Properties predicted by machine learning for possibly hypothetical materials (not calculations):

Calculations on a ZnxMg1−xS (x = 0.25)/Si1−xGex (x = 0.03125) heterostructure on Ge(110) with ML-HSE06 with spin–orbit coupling (remark: this method failed a lab check) yield a band offset CBM(second layer) − CBM(first layer) of -0.50 eV.
Calculations on ZnS0.8125Te0.1875/In0.6875Al0.125Ga0.1875As0.3125P0.6875 on GaAs(110) with ML-HSE06 with spin–orbit coupling (remark: this method failed a lab check) yield a band offset CBM(second layer) − CBM(first layer) of -0.07 eV.
Calculations on an InxGa1−xAs (x = 0.4375)/InxAl1−xAs (x = 0.5) heterostructure on InAs(001) with ML-HSE06 with spin–orbit coupling (remark: this method failed a lab check) yield a band offset CBM(second layer) − CBM(first layer) of 0.54 eV.
With ML-HSE06 with spin–orbit coupling, we obtain for a Si1−xGex (x = 0.90625)/In0.0625Ga0.9375As0.875P0.125 heterostructure on GaAs(110) (remark: this method failed a lab check) a band offset CBM(second layer) − CBM(first layer) of 0.02 eV.
Calculations on a Hg0.25Zn0.4375Mg0.3125S0.0625Se0.5625Te0.375/InP heterostructure on In0.6875Ga0.3125As(001) with ML-HSE06 with spin–orbit coupling (remark: this method failed a lab check) yield a band offset CBM(second layer) − CBM(first layer) of -0.12 eV.
Calculations on a Si/Si1−xGex (x = 0.25) heterostructure on Si0.5Ge0.5(001) with ML-HSE06 with spin–orbit coupling (remark: this method failed a lab check) yield a band offset CBM(second layer) − CBM(first layer) of 0.21 eV.
Calculations on an InxGa1−xN (x = 0.375)/AlxGa1−xN (x = 0.9375) heterostructure on GaN(10−10) with ML-HSE06 with spin–orbit coupling (remark: this method failed a lab check) yield a band offset CBM(second layer) − CBM(first layer) of 1.72 eV.
Calculations on an AlxGa1−xAs (x = 0.1875)/HgxZn1−xS (x = 0.4375) heterostructure on InP(110) with ML-HSE06 with spin–orbit coupling (remark: this method failed a lab check) yield a band offset CBM(second layer) − CBM(first layer) of -0.46 eV.
With ML-HSE06 with spin–orbit coupling, we obtain for a Si/Sn1−xGex (x = 0.28125) heterostructure on Si0.5Ge0.5(001) (remark: this method failed a lab check) a band offset CBM(second layer) − CBM(first layer) of 0.40 eV.
Calculations on a Cd0.8125Mg0.1875S0.75Se0.25/MgS heterostructure on ZnTe(001) with ML-HSE06 with spin–orbit coupling (remark: this method failed a lab check) yield a band offset CBM(second layer) − CBM(first layer) of 1.20 eV.
With ML-HSE06 with spin–orbit coupling, we obtain for a GaAs1−xPx (x = 0.0625)/AlAs1−xPx (x = 0.25) heterostructure on GaAs(001) (remark: this method failed a lab check) a band offset CBM(second layer) − CBM(first layer) of -0.06 eV.
Calculations on Zn0.875Cd0.125Se/Al0.25Ga0.75As on GaAs(001) with ML-HSE06 with spin–orbit coupling (remark: this method failed a lab check) yield a band offset CBM(second layer) − CBM(first layer) of 0.23 eV.
Calculations on an AlAs1−xSbx (x = 0.5625)/AlAs1−xSbx (x = 0.75) heterostructure on In0.6875Al0.3125As(001) with ML-HSE06 with spin–orbit coupling (remark: this method failed a lab check) yield a band offset CBM(second layer) − CBM(first layer) of 0.07 eV.
Calculations on an InxGa1−xAs (x = 0.5625)/In0.3125Al0.6875As0.3125P0.6875 heterostructure on In0.375Al0.625As(001) with ML-HSE06 with spin–orbit coupling (remark: this method failed a lab check) yield a band offset CBM(second layer) − CBM(first layer) of 0.59 eV.
With ML-HSE06 with spin–orbit coupling, we obtain for an AlxGa1−xN (x = 0.375)/Mg0.0625Cd0.0625Zn0.875O heterostructure on GaN(10−10) (remark: this method failed a lab check) a band offset CBM(second layer) − CBM(first layer) of -0.81 eV.